Estimated by a model fitted to DFT

When the cubic NiMnSb (110)/orthorhombic Cr3C2 (101) interface is calculated with estimated r2SCAN+rVV10, the interface separation energy is 3.14 J/m².

When the cubic ErMg (110)/cubic Th3Sb4 (110) interface is calculated with estimated r2SCAN+rVV10 (remark: this method failed a lab check: work of separation), the interface separation energy is 1.74 J/m².

We ran estimated r2SCAN+rVV10 on P-421c Pd4S(110) on Pbam Ru5Si3(010) and found that its interface separation energy is 3.68 J/m².

We ran estimated r2SCAN+rVV10 on Zr(0001) on Al2O3(01−12) (corundum structure) (remark: this method failed a lab check: a work of adhesion's change between two substrates) and found that its work of interfacial separation per unit area is 2.15 J/m².

We ran estimated r2SCAN+rVV10 on the cubic HoAuSn (110)/cubic TlBr (110) interface and found that its interface separation energy is 1.03 J/m².

We ran estimated r2SCAN+rVV10 on the monoclinic La2Si2O7 (001)/tetragonal NbBO4 (110) interface and found that its interface separation energy is 1.33 J/m².

When the tetragonal Ta2Si (112)/cubic LaB6 (111) interface is calculated with estimated r2SCAN+rVV10, the interface separation energy is 2.88 J/m².

When the hexagonal Pt2Si3 (0001)/hexagonal BaTiSi3O9 (0001) interface is calculated with estimated r2SCAN+rVV10 (remark: this method failed a lab check: work of separation), the interface separation energy is 2.1 J/m².

We ran estimated r2SCAN+rVV10 on the tetragonal FeNi (100)/tetragonal Ir3Si (001) interface and found that its interface separation energy is 4.58 J/m².

When the trigonal CaZn2As2 (0001)/hexagonal LaSeF (10-12) interface is calculated with estimated r2SCAN+rVV10, the interface separation energy is 0.88 J/m².

We ran estimated r2SCAN+rVV10 on Fm-3m Ag(100) on P21/c Ca3WO6(001) (remark: this method failed a lab check: work of separation) and found that its interface separation energy is 0.93 J/m².

When the MgGa2O4 (001)–Nb (110) interface is calculated with estimated r2SCAN+rVV10 (remark: this method failed a lab check: a work of adhesion's change between two substrates), the work of interfacial separation per unit area is 1.61 J/m².